Machine-learning estimates, not calculations

ML-r2SCAN+rVV10 predicts that PdCoO$_2$ (0001) grown on Nb$_5$N$_6$ (0001) has a work of separation of 4.13 J/m2. ML-r2SCAN+rVV10 predicts that Cd (0001) grown on Pd$_{20}$Te$_7$ (11$\bar{2}$0) has a work of separation of 1.81 J/m2. ML-r2SCAN+rVV10 gives Sc$_2$O$_2$S (0001) grown on YSF (0001) a work of separation of 0.82 J/m2. ML-r2SCAN+rVV10 predicts that SrHg (100) grown on MoSi$_2$ (001) has a work of separation of 2.02 J/m2. ML-r2SCAN+rVV10 gives MgIn$_2$S$_4$ (100) grown on Sr$_4$As$_2$O (001) a work of separation of 1.01 J/m2. ML-r2SCAN+rVV10 gives ZrB$_2$ (11$\bar{2}$0) grown on TiO$_2$ (101) (I4$_1$/amd) (remark: this method failed a lab check: work of separation) a work of separation of 2.05 J/m2. ML-r2SCAN+rVV10 predicts that RuAl (110) grown on TiTc (110) has a work of separation of 5.61 J/m2. ML-r2SCAN+rVV10 gives W$_2$B (101) grown on LaS (100) a work of separation of 2.01 J/m2. ML-r2SCAN+rVV10 gives V (110) grown on ScGe$_2$ (010) a work of separation of 4.35 J/m2. ML-r2SCAN+rVV10 predicts that Ti$_2$N (110) grown on Li$_2$CeP$_2$ (0001) (remark: this method failed a lab check: work of separation) has a work of separation of 2.27 J/m2. ML-r2SCAN+rVV10 gives Pnma TlAgTe(001) on I41/a SrAu2O4(110) a work of separation of 1.48 J/m2. ML-r2SCAN+rVV10 predicts that PtS (101) grown on KInTe$_2$ (110) has a work of separation of 0.97 J/m2.